La2Ta3Co3Re3Ge3Pt (Amm2, #38), (031) surface plane by ML-r²SCAN -> E_surf 2.0 J/m2
CaTaN2 (R-3m), (0001) surface by ML-r²SCAN -> E_surf 1.5 J/m2